Estimates from a network trained on simulations for possibly hypothetical materials (not first-principles results)

hafnium zirconium indium carbide (HfZr3In2C2) (No. 156)
functional: ML-r²SCAN
reflectance at a wavelength of 650 nm: 50 %

Sc3HfRu4 intermetallic (No. 166)
functional: ML-r²SCAN
reflectance at a wavelength of 650 nm: 38 %

yttrium arsenide (Y2As) (No. 227)
functional: ML-r²SCAN
reflectance at a wavelength of 650 nm: 43 %

HfZr3In2Ru2 intermetallic (No. 6)
functional: ML-r²SCAN
reflectance at a wavelength of 650 nm: 53 %

MgCaZnGa2 (Cmcm)
functional: ML-r²SCAN
reflectance at a wavelength of 650 nm: 63 %

LaSr5In6 (Cmmm)
functional: ML-r²SCAN
reflectance at a wavelength of 650 nm: 62 %

HoV2 (P63/mmc)
functional: ML-r²SCAN
reflectance at a wavelength of 650 nm: 58 %

TaRh5Co4 intermetallic (No. 123)
functional: ML-r²SCAN
reflectance at a wavelength of 650 nm: 64 %

Hf6AuIr5 intermetallic (No. 12)
functional: ML-r²SCAN
reflectance at a wavelength of 650 nm: 54 %

Ti3NbIrRh2 (P-3m1)
functional: ML-r²SCAN
reflectance at a wavelength of 650 nm: 62 %

C3GeN4Sm4Th4 (No. 123)
functional: ML-r²SCAN
reflectance at a wavelength of 650 nm: 37 %

CeMnFeC2 (I-4m2)
functional: ML-r²SCAN
reflectance at a wavelength of 650 nm: 53 %

one-third collapsed orthorhombic Ni2P2Sr
functional: ML-r²SCAN
reflectance at a wavelength of 650 nm: 53 %

GeSbSe4Te4V (No. 12)
functional: ML-r2SCAN+rVV10
reflectance at a wavelength of 650 nm: 43 %

I8Ir2Rh3Y3Zn2 (No. 3)
functional: ML-r²SCAN
reflectance at a wavelength of 650 nm: 32 %

Bi2Sb3Sc6Se (No. 12)
functional: ML-r2SCAN+rVV10
reflectance at a wavelength of 650 nm: 42 %

CuInMg3RhY3 (No. 174)
functional: ML-r²SCAN
reflectance at a wavelength of 650 nm: 60 %

Ni3Rh2Al9 (Immm)
functional: ML-r²SCAN
reflectance at a wavelength of 650 nm: 51 %

Ca2Pd5Ir5 intermetallic (No. 47)
functional: ML-r²SCAN
reflectance at a wavelength of 650 nm: 68 %

zinc hafnium germanide (ZnHfGe) (No. 189)
functional: ML-r²SCAN
reflectance at a wavelength of 650 nm: 52 %

Ca8Bi3S (R-3m)
functional: ML-r2SCAN+rVV10
reflectance at a wavelength of 650 nm: 29 %

AlC2PTi4 (No. 187)
functional: ML-r²SCAN
reflectance at a wavelength of 650 nm: 47 %

Pb3Pt2Sr intermetallic (No. 164)
functional: ML-r²SCAN
reflectance at a wavelength of 650 nm: 60 %

Ti2AsH (Cmcm)
functional: ML-r²SCAN
reflectance at a wavelength of 650 nm: 50 %

Mg4Ni2Pd21Sr3Zn12 (No. 63)
functional: ML-r²SCAN
reflectance at a wavelength of 650 nm: 63 %

Pt4Sn5 intermetallic (No. 69)
functional: ML-r²SCAN
reflectance at a wavelength of 650 nm: 59 %

titanium palladium antimonide (TiPd8Sb2) (No. 71)
functional: ML-r²SCAN
reflectance at a wavelength of 650 nm: 62 %

Al5GaAg3Au5 intermetallic (No. 187)
functional: ML-r²SCAN
reflectance at a wavelength of 650 nm: 70 %

Zr3Ir5 intermetallic (No. 65)
functional: ML-r²SCAN
reflectance at a wavelength of 650 nm: 56 %

Ti2TaMo3 intermetallic (No. 65)
functional: ML-r²SCAN
reflectance at a wavelength of 650 nm: 56 %

KSn3 intermetallic (No. 194)
functional: ML-r²SCAN
reflectance at a wavelength of 650 nm: 59 %

Ti2NbAl (Cmcm)
functional: ML-r²SCAN
reflectance at a wavelength of 650 nm: 56 %